Machine-learning estimates for known or invented materials (not calculations).

P63/mmc NiSb(10-10) on I41md NbP(001); ML-r²SCAN+rVV10 (remark: this method failed a lab check); work of separation per unit area: 2.84 J m⁻²
Ba₇O₁₂TeZn₂ (P6̄, No. 174), (101̄1) face; ML-r2SCAN; surface energy σ: 0.82 J m⁻²
Al2Te5 (C2/m), N on Te's site, in the growth that favours it most; ML-r²SCAN+rVV10 with HSE06 band edges (remark: further charges may be stable); formation energy for E_F in the middle of the band gap: 1.94 eV
Cl₁₈K₄Th₃Tl₂ (P6̄2m, No. 189); ML-r2SCAN; electron effective mass: 17.7 m₀